a NbGa3 (101)/Te3SeO8 (001) Schottky contact was studied in ML-r2SCAN+rVV10 with HSE06 band edges (remark: this method failed a lab check), where its ΦBp equals 2.7 eV.
Within ML-r2SCAN+rVV10, Mg4MnTe4Se in I-4, no. 82 is found to have a single-crystal elastic constant C33 of 49 GPa.
Within ML-r²SCAN, Mg2Ge2As3P in C2 is found to have an E(VB) − E(VB−1) of 0.19 eV.
Within ML-r²SCAN, Ba2GaTaO6 in C2/m, no. 12 is found to have an electron density-of-states effective mass of 3 m₀.
Within ML-r²SCAN, BaSr(SO3)2 in C2/c, no. 15 is found to have a constant-volume specific heat capacity at 298 K of 0.48 kJ/(kg K).
CsAuSe in Cmcm, no. 63 was studied in ML-r²SCAN, where its r2SCAN Eg w/o SOC equals 2.2 eV.
Within ML-r2SCAN + SOC, Sr2ZnSb2 in P21/c, no. 14 is found to have an α (VB spin splitting) of 0.000 eV Å.
CuZn2AsO6 in C2/c was studied in ML-r²SCAN, where its single-crystal elastic constant C12 equals 103 GPa.
Hf6Zr7Sb21Pt12 in R3m, no. 160 was studied in ML-r²SCAN, where its lowest plasmon energy ħω_pl equals 17 eV.
SrZnAl in C2/m was studied in ML-r²SCAN, where its energy width ΔE of the hyperbolic window equals 0.00 eV.
Within ML-r2SCAN+rVV10, Zn12Ni3Te5O10 in I-4, no. 82 is found to have a highest long-wavelength LO phonon frequency ωLO of 568 cm⁻¹.
Within ML-r2SCAN+U, NiCo2F6 in P42/mnm, no. 136 is found to have a vibrational Helmholtz energy A_vib at 600 K of -79 meV per atom.
Within ML-r2SCAN+U, SrMnAsO6 in P-31c, no. 163 is found to have a d ln μ/d ln V of the magnetic moment μ of 0.4.
La2InGa3C4 in P-4m2, no. 115 was studied in ML-r²SCAN, where its resistivity–mean free path product along the best axis equals 19 ×10⁻¹⁶ Ω m².
Within ML-r²SCAN, BaPdO3 in Cmcm, no. 63 is found to have a CB1–CB2 separation of 0.0 eV.
Within ML-r²SCAN, L10 MnPt is found to have a Debye temperature of 355 K.